Compound & Symmetry & Theory & Formation energy [eV/atom] \\
\hline
ordered Ga$_{1.5}$Al$_{0.5}$Cl$_3$ & Cmc2$_1$ & ML-r2SCAN+rVV10 & -1.2 \\